| compound | method | areal energy density of the interface [J/m2] |
|---|---|---|
| zinc oxide (000-1)–nickel disilicide interface | ML-r2SCAN meta-GGA | -1.37 |
| indium phosphide (001)–HfRu interface | ML-r2SCAN meta-GGA | 0.61 |
| germanium(001)–VNi3 interface | ML-r2SCAN meta-GGA | 0.74 |
| silicon(110)–PtSn interface, with segregated Zn | ML-r2SCAN meta-GGA | 0.48 |
| silicon(110)–MgAg interface | ML-r2SCAN meta-GGA | 0.89 |
| aluminum nitride (000-1)–C49-TiSi2 interface | ML-r2SCAN meta-GGA | 2.11 |
| ReO3 on CdSe(0001) | ML-r2SCAN meta-GGA | 0.11 |
| 6H-SiC(000-1)–LaRh2 interface | ML-r2SCAN meta-GGA | 0.84 |
| Sc5Si3 on Si(111) | ML-r2SCAN meta-GGA | 0.72 |
| Hf2Cu on GaAs(110) | ML-r2SCAN meta-GGA | -0.05 |
| AlGaAs2(001)–AgZn interface | ML-r2SCAN meta-GGA | 0.77 |
| c-BN(001)–magnesium diboride interface | ML-r2SCAN meta-GGA | 3.41 |
| boron arsenide (110)–tungsten digermanide interface | ML-r2SCAN meta-GGA | 1.58 |
| gallium nitride (000-1)–erbium antimonide interface | ML-r2SCAN meta-GGA | 0.65 |
| AlGaN2(10-10)–IrSn interface | ML-r2SCAN meta-GGA | 1.90 |
| N-terminated diamond(110)–ScPt3 interface | ML-r2SCAN meta-GGA | 5.07 |